Machine-learning estimates, not calculations

We ran surrogate r2SCAN+rVV10 on Zr5Te6(11-20) with a PdCu3(110) overlayer and found that its work of separation is 2.54 J/m².
When GeSe(100) with a Mo(110) overlayer is calculated with surrogate r2SCAN+rVV10 (remark: this method failed a lab check: work of separation), the work of separation is 2.25 J/m².
When CdCl2(0001) with a MoSi2(001) overlayer is calculated with surrogate r2SCAN+rVV10 (remark: this method failed a lab check: work of separation), the work of separation is 0.33 J/m².
When AlB2(10-12) with an Yb(100) overlayer is calculated with surrogate r2SCAN+rVV10, the work of separation is 2.54 J/m².
When InS(101) with a MgGeAs2(100) overlayer is calculated with surrogate r2SCAN+rVV10, the work of separation is 0.83 J/m².
When NbPd3(112) with a CuAl2(211) overlayer is calculated with surrogate r2SCAN+rVV10, the work of separation is 3.56 J/m².
When CuAu(001) with an IrO2(110) overlayer is calculated with surrogate r2SCAN+rVV10, the work of separation is 2.78 J/m².
We ran surrogate r2SCAN+rVV10 on Fd-3m LaRu2(100) on Pm-3n Mo3Ge(100) and found that its work of separation is 4.3 J/m².